Estimates, from a fitted model

For each compound: ML-estimated energy gap [eV]; ML-estimated thermal conductivity [W m⁻¹ K⁻¹]
NaLuS₃, 2.39, 1.65
Co₁.₂Ba₀.₈InSbTe₅, 0.52, 0.55
TiHg₃Te₂Br₆, 2.05, 0.341
Na₃Sb₀.₄P₀.₆, 1.19, 1.45
Zn6CdSnAs6, 0.74, 1.50
Gd₂In₄Pb₃S₁₂, 1.35, 0.69
BaFeNaO3, 2.46, 2.21
KAsS₂, 2.23, 1.51
Al₀.₂₉Ga₀.₇₁N (P6₃mc, hexagonal), 4.02, 34.8
Na₂Pd₃S₄, 1.28, 2.76
LiEr₂Cl₇, 6.67, 0.95
RbGaSn₂S₆, 2.72, 1.03
Sr2Cd2HfS5 (C2/m), 2.33, 0.85
K₃GaO₃, 4.02, 1.91
Sr₃TiCo₃S₃O₅, 1.39, 2.06
La₀.₀₁Mg₀.₉₉O, 7.48, 32.5
Ba₁.₈₈Nb₀.₀₈Ta₁₄.₉₂O₃₂, 0.25, 2.53
Al₃₂Ir₆S₂₁, 1.83, 6.9
TlDy₀.₉₅Pr₀.₀₅Te₂, 0.94, 0.81
InO, 1.75, 21.2
Ca₃Zn₂Sb₂PbO₁₂, 3.23, 1.98
Cs2Ga2Te3Se, 1.82, 0.72
Mn0.1Ca1.9V2O7, 2.14, 3.04
Zn3N1.92O0.08, 1.38, 6.5
Mg0.5Pb0.5BiO2I, 2.51, 0.88
Ag₆.₄Cu₁.₆SiS₆, 1.53, 0.267
TlSnHg₃As₃S₁₀, 1.92, 0.456
Rb2Pd3I2Br8, 1.52, 0.64
In2FeO4, 1.98, 7.4
Ga₀.₉₈In₀.₀₂V₄Se₈, 0.17, 2.02
K₂Ca₂Be₃F₁₂ (P2₁3, cubic), 10.71, 2.06
Sn₁.₀₁In₀.₀₁Er₀.₀₀₂₅Gd₀.₀₀₇₅Te, 0.26, 2.68